Estimates, from a fitted model

# ML-estimated bulk modulus B [GPa]; ML-estimated total thermal conductivity [W/(m K)]; ML-estimated formation enthalpy per atom [eV atom⁻¹]; ML-estimated atomic volume Ω [Å³]; ML-estimated Debye temperature θ_D [K]
ZnRu6 270 48.5 -0.01 13.73 469
LaTa5 120 11.3 0.08 21.0 204
BaGd2Mo4O16 70 1.81 -2.63 15.00 311
I4/mmm Gd2SrAl2Te7 34 0.59 -1.25 31.9 183
As2BO 37 11.6 -0.81 16.73 309
Ho2Te3 44 1.36 -1.56 32.6 193
La2Bi 51 4.36 -0.88 33.5 181
Fe2.85Ga0.15N1.08 180 4.91 -0.10 10.25 434
As2Fe2Tb 90 5.4 -0.70 16.44 269
Ca5ZnSi2PtO12 110 1.54 -2.87 12.53 453
R-3m Sc2Te2S 46 2.07 -1.65 26.1 259
Ca0.96Sr0.04F2 80 6.8 -4.24 13.69 499
Zn0.96Cu0.03Pb0.0095Sr0.0005CO3 130 3.36 -1.67 9.54 522
SrH4SeO6 36 1.07 -1.47 11.52 316
SrZrSi3O9 120 2.52 -3.36 13.52 558
NaZnBr3 15 0.66 -1.42 29.1 148
P-3m1 P2Ni3S8 28 3.58 -0.43 19.60 253
Fe0.95Mn0.045Mg0.0048Zn0.0002CO3 120 4.22 -1.58 9.89 509
P2_1/c TeC4ClO4 13 2.19 -0.56 16.59 201
Fm-3m Ca2CoTaO6 180 3.40 -2.88 11.26 543
Pm-3m GdPd2.7Pt0.3B0.44 150 15.8 -0.82 15.91 256
BaCe0.94Y0.06O2.925 110 2.80 -3.53 16.97 367
Cmc2_1 Be4Ge2O7(OH)2 77 7.1 -2.35 9.45 630
Nd3O4 140 3.24 -3.75 15.72 348